Sc$_{4}$BSe$_{3}$ (Cmcm, no. 63)
functional: ML-r2SCAN
bulk modulus: 87 GPa

Pr$_{2}$Cu$_{2}$Cd (C2/m, no. 12)
functional: ML-r2SCAN
bulk modulus: 60 GPa

Sr$_{4}$NiO$_{5}$ (C2/m, no. 12)
functional: ML-r²SCAN+U
bulk modulus: 99 GPa

Na5TlCo2Mn2V6O24 (C2)
functional: ML-r2SCAN
bulk modulus: 69 GPa

Ca2CoPt3Si4 (P-4m2)
functional: ML-r2SCAN
bulk modulus: 132 GPa

Pb$_{6}$CdSe$_{7}$ (R$\bar{3}$, no. 148)
functional: ML-r²SCAN+rVV10
bulk modulus: 54 GPa

NaBeVO4 (F-43m)
functional: ML-r²SCAN+U
bulk modulus: 100 GPa

Cs$_{2}$La$_{2}$Ti$_{3}$O$_{10}$ (C2/c, no. 15)
functional: ML-r²SCAN+U
bulk modulus: 75 GPa

CrMnMoAu (Pm, no. 6)
functional: ML-r2SCAN
bulk modulus: 137 GPa

BiCoVO5 (I-43m)
functional: ML-r2SCAN
bulk modulus: 72 GPa

Be$_{28}$Ni$_{3}$Pd (P3$_{1}$, no. 144)
functional: ML-r2SCAN
bulk modulus: 138 GPa

Co$_{2}$Pd$_{2}$Te (Fdd2, no. 43)
functional: ML-PBEsol
bulk modulus: 150 GPa

RbTaV$_{2}$O$_{8}$ (Pnma, no. 62)
functional: ML-r2SCAN
bulk modulus: 33.4 GPa

Tb$_{5}$BS$_{4}$ (I4/m, no. 87)
functional: ML-r²SCAN+rVV10
bulk modulus: 98 GPa

AcNaO$_{2}$ (R$\bar{3}$m, no. 166)
functional: ML-r2SCAN
bulk modulus: 68 GPa

ZnSb$_{7}$Pd$_{20}$ (C2/m, no. 12)
functional: ML-r2SCAN
bulk modulus: 149 GPa

ZnNbF7 (Imma)
functional: ML-r2SCAN
bulk modulus: 18.8 GPa

PrNiO3 (Pnma)
functional: ML-r²SCAN+U
bulk modulus: 175 GPa

SnPd$_{5}$Tb (P4/mmm, No. 123)
functional: ML-r2SCAN
bulk modulus: 135 GPa

Ba3SrCa6CuSi (R3m)
functional: ML-r²SCAN+rVV10
bulk modulus: 15.7 GPa

LiGaTiO$_{4}$ (Imma, no. 74)
functional: ML-r²SCAN+U
bulk modulus: 149 GPa

NdTa$_{2}$Tc$_{2}$Ge$_{2}$C (P1, no. 1)
functional: ML-r2SCAN
bulk modulus: 179 GPa

Ba$_{3}$CuAu$_{3}$ (Imm2, no. 44)
functional: ML-r2SCAN
bulk modulus: 36.0 GPa

Na$_{6}$Nd$_{4}$Cu$_{3}$Si$_{3}$O$_{18}$ (P3, no. 143)
functional: ML-r²SCAN+U
bulk modulus: 96 GPa

Ti$_{3}$Cr$_{13}$Hg$_{4}$ (Pmm2, no. 25)
functional: ML-PBEsol
bulk modulus: 162 GPa

NbPS (Immm, no. 71)
functional: ML-r2SCAN
bulk modulus: 146 GPa

Na$_{2}$NiHfO$_{4}$ (P2/m, no. 10)
functional: ML-r2SCAN
bulk modulus: 117 GPa

Al$_{3}$PbO$_{6}$ (C2/c, no. 15)
functional: ML-r²SCAN+U
bulk modulus: 147 GPa

Cs$_{18}$InSn$_{6}$Pd$_{2}$ (R$\bar{3}$m, no. 166)
functional: ML-r2SCAN
bulk modulus: 9.7 GPa

Hf3Mn25Pt45Rh (C2/m)
functional: ML-r2SCAN
bulk modulus: 200 GPa

CsC$_{4}$N$_{5}$ (P2$_{1}$/c, no. 14)
functional: ML-r2SCAN
bulk modulus: 10.9 GPa

Y$_{3}$In$_{5}$Fe (P$\bar{6}$2m, no. 189)
functional: ML-PBEsol
bulk modulus: 74 GPa